Task: estimate the ML-PBEsol result for ordered Si0.375Sn0.5Ge0.125 (No. 87).
Answer: phonon-limited resistivity at 300 K 26.6 μΩ cm

Task: estimate the ML-r²SCAN result for the a-SiO2/a-HfO2 interface with Tm–Li oxide interlayer (cation ratio 50:50) (remark: a learned potential made the glass; this method failed a lab check; the HfO2 is largely crystalline).
Answer: threshold shift -0.644 V

Q: What does ML-r²SCAN give for the (100) surface of CaCu3Zr4O12 (Im-3)?
A: The ionization energy is 4.96 eV.

Q: What does ML-r²SCAN+rVV10 give for the (100) facet of In4 Mg5 Se17 Y4 (No. 82)?
A: The ionization energy is 6.00 eV.

Task: estimate the ML-HSE06 on a learned potential's paths result for Cd vacancy diffusion in Cd2 O16 Zr7 (No. 148) (ion charge: 2, path: the easiest).
Answer: migration barrier 1.27 eV

Task: estimate the ML-r²SCAN result for CuCaAs2O7 (P-1).
Answer: mean electron mass 19.3 m_e

Task: estimate the ML-r²SCAN result for an YSb/InGaAs2 (001) Schottky contact.
Answer: interface energy 0.02 J/m²

Task: estimate the ML-r²SCAN+rVV10 result for amorphous Mg30B27Nb24Zr19 oxide (remark: a learned potential made the glass).
Answer: density 4.00 g/cm³

Q: What does ML-r²SCAN give for Au3 Mg4 Sr2 Zn1 (No. 47)?
A: The estimated band gap is 0.00 eV.

Q: What does ML-HSE06 give for the (10-10) facet of Cs1 O8 S2 Sc1 (No. 164) (from the bulk band edges)?
A: The ionization energy is 9.81 eV.

Q: What does ML-r²SCAN+rVV10 give for Au3 Rh1 Se8 (No. 10)?
A: The bulk modulus is 44.6 GPa.

Q: What does an ML model of the study of adsorption in HSE06+D4 (starting from r²SCAN's structures) give for the (010) facet of ordered Mg0.5Cd0.5P2O6 (No. 65)?
A: The adsorption energy of H by HSE06+D4 is 0.93 eV.

Task: estimate the ML-r²SCAN result for the neutral point defect V_{Mg} in Fe1 Ge1 Mg2 Se4 (No. 121) (under magnesium-rich conditions).
Answer: defect formation energy 2.71 eV

Task: estimate the ML-HSE06 result for Cs1 Cu1 Po3 Pu1 (No. 1).
Answer: estimated band gap 0.10 eV

Task: estimate the ML-r²SCAN with HSE06 band edges result for MgLa on GaSb(110) (remark: this method failed a lab check).
Answer: electron barrier 0.33 eV

Task: estimate the ML-r²SCAN with hybrid band edges result for the interface between Sr0.6Zr0.4O1.02N0.25 and Si (remark: a learned potential made the glass; this method failed a lab check).
Answer: electron barrier 1.09 eV

Q: What does ML-r²SCAN+rVV10 give for glassy AsTe (atomic ratio As:Te = 48:52) (remark: a learned potential made the glass)?
A: The formation energy is 0.13 eV/atom.

Task: estimate the ML-r²SCAN+rVV10 result for Lu1 Sc1 Se2 (No. 164).
Answer: bulk modulus 88 GPa

Q: What does ML-r²SCAN+U and HSE06 give for manganese metavanadate (MnV2O6) (No. 119)?
A: The static permittivity is 16.1.

Q: What does ML-HSE06 give for langasite-type SNGS?
A: The static permittivity is 14.6.

Task: estimate the ML-r²SCAN with HSE06 band edges result for the point defect P_{Al} in ordered Al0.5Ga0.5As0.25P0.75 (No. 174) (remark: further charges may be stable).
Answer: transition level above valence band (+1/0) 1.30 eV

Task: estimate the ML-r²SCAN result for Li4HfTiSe3S3 (P-1).
Answer: electronic permittivity by r2SCAN 8.7

Q: What does ML-r²SCAN give for a Hf3Si2/ZnS (110) Schottky contact?
A: The interface energy is 0.35 J/m².

Task: estimate the ML-HSE06+SOC result for the InGaP (31.25% In)/AlGaAs (37.5% Al) interface on a (001) GaAs substrate (remark: this method failed a lab check).
Answer: hole barrier from the first layer into the second -0.20 eV